According to an ML model of a learned potential, amorphous silicon strontium aluminum oxide (Si0.6Sr0.34Al0.06O1.63) has a density of 3.13 g/cm³.
At the ML model of a learned potential level, amorphous S-As-Ga (31 at.% As and 9 at.% Ga, balance S) shows a density of 3.07 g/cm³.
According to an ML model of a learned potential, amorphous Si-Sc-O (cation ratio Si:Sc = 84:16) has a density of 2.34 g/cm³.
At the ML model of a learned potential level, amorphous silicon lanthanum aluminum oxide (Si0.54La0.26Al0.2O1.77) shows a density of 3.51 g/cm³.
According to an ML model of a learned potential, amorphous Y45Al43Si12 oxide has a density of 3.99 g/cm³.
According to an ML model of a learned potential, amorphous aluminum silicon yttrium tantalum oxide (Al0.49Si0.22Y0.17Ta0.12O1.73) has a density of 3.92 g/cm³.
At the ML model of a learned potential level, amorphous Te-Ge-As (28 at.% Ge and 22 at.% As, balance Te) shows a density of 5.17 g/cm³.
At the ML model of a learned potential level, amorphous Si28.16Ta6.77Al0.71O44.4N19.95 shows a density of 3.65 g/cm³.
According to an ML model of a learned potential, amorphous Si73Ta27 oxynitride with 37% N has a density of 4.17 g/cm³.
At the ML model of a learned potential level, amorphous Si64Sc21La15 oxynitride with 21% N shows a density of 3.46 g/cm³.
At the ML model of a learned potential level, amorphous Si34Mg1.4O54.9N9.7 shows a density of 2.38 g/cm³.
According to an ML model of a learned potential, amorphous Te-As (14 at.% As, balance Te) has a density of 5.75 g/cm³.